Learned estimates of DFT results for known or invented materials (not calculations):

Task: estimate the ML-r2SCAN meta-GGA result for Na3PaS4 (space group Cmmm).
Answer: hole mass 1.67 m_e

Task: estimate the ML-r2SCAN+rVV10 result for VOCl<sub>3</sub> (space group Cmc2<sub>1</sub>, no. 36).
Answer: hole mass 4.9 m_e

Q: What does ML-r2SCAN+U give for Na2MnAsF6 (space group R3)?
A: The hole mass is 10.4 m_e.

Task: estimate the ML-r2SCAN meta-GGA result for TbSF (space group P4/nmm, no. 129).
Answer: hole mass 0.69 m_e

Q: What does ML-r2SCAN+rVV10 give for TlNbOF<sub>4</sub> (space group C2, no. 5)?
A: The hole mass is 1.63 m_e.

Task: estimate the ML-r2SCAN meta-GGA result for CuTi<sub>2</sub>(P<sub>2</sub>S<sub>6</sub>)<sub>2</sub> (space group C2, no. 5).
Answer: hole mass 4.8 m_e

Q: What does ML-r2SCAN meta-GGA give for TlBa<sub>2</sub>BrO<sub>6</sub> (space group R3, no. 146)?
A: The hole mass is 1.62 m_e.

Task: estimate the ML-r2SCAN+rVV10 result for K2ReBr4Cl2 (space group C2/m).
Answer: hole mass 2.35 m_e